Properties predicted by machine learning for real and hypothetical materials.

PtCoGe₂ (platinum cobalt germanide) in P2/m by ML-r²SCAN → spin-orbit-corrected cohesive energy E_coh 4.6 eV per atom
Ti-Ga-Zn compound Ti₆GaZn₅ in Immm by ML-r²SCAN → spin-orbit-corrected cohesive energy E_coh 3.5 eV per atom
Hf-In-Cr compound HfIn₅Cr₆ in Immm by ML-r²SCAN → spin-orbit-corrected cohesive energy E_coh 3.1 eV per atom
Fe3CuIr in Cmcm by ML-r²SCAN → spin-orbit-corrected cohesive energy E_coh 4.9 eV per atom
Ca₅Hf₅As₆ (calcium hafnium arsenide) in Amm2 by ML-r²SCAN → spin-orbit-corrected cohesive energy E_coh 4.6 eV per atom
La-Rh-Au-Sn compound La₂RhAu₃Sn₄ in P4̄m2 by ML-r²SCAN → spin-orbit-corrected cohesive energy E_coh 4.3 eV per atom
Ta₈B₂Te₅Se₅ in P3̄m1 by ML-r²SCAN → spin-orbit-corrected cohesive energy E_coh 5.5 eV per atom
Zr₂V₃Fe₄Ni₂Ir in P4/mmm by ML-r²SCAN → spin-orbit-corrected cohesive energy E_coh 5.1 eV per atom